Calculated results with some random noise added

{"formula": "alpha-Al2O3", "case": "defect pair of a lanthanum substitutional on aluminum and a carbon substitutional on aluminum", "xc": "approximate HSE06", "(1+/0) charge transition level below the CBM [eV]": 4.1}
{"formula": "tetragonal ZrSiO4", "sg": "I4_1/amd", "case": "defect pair of a fluorine substitutional on oxygen and a fluorine substitutional on oxygen", "xc": "approximate HSE06", "remark": "the host may rearrange around F_O–F_O(-1)", "(1-/2-) charge transition level below the CBM [eV]": 0.5}